# Learned estimates of DFT results (not first-principles results)

rhombohedral WCrNbZrS₈ [R3] / ML-HSE06 hybrid DFT / estimated band-gap energy: 0.26 eV
cubic NiCo₇Ge₁₆ [Fm-3m] / ML-HSE06 hybrid DFT / estimated band-gap energy: 0.00 eV
PtSn3S8 [P4332] / ML-HSE06+D3 / estimated band-gap energy: 2.15 eV
monoclinic HoTiH₁₁C₈Br₆ [C2/m] / ML-HSE06 hybrid DFT (remark: 4f levels left out) / estimated band-gap energy: 2.49 eV